Output of a DFT surrogate for real and hypothetical materials (not calculations).

## AuNaS2 [No. 63]
ML-r2SCAN meta-GGA results
electron Frohlich coupling: 1.59